Estimates, from a fitted model

For each compound: ML-estimated heat of formation [eV/atom]; ML-estimated bulk modulus K [gigapascals]
InCl3 = -1.40, 13
Ho2Ir2S7 = -1.30, 110
BaLa2CuO5 = -2.99, 110
Co5Si3 = -0.45, 210
Sr3N2 = -0.70, 61
LiAlI4 = -1.03, 12
Cd2Sn = -0.01, 46
Zr2N = -1.41, 160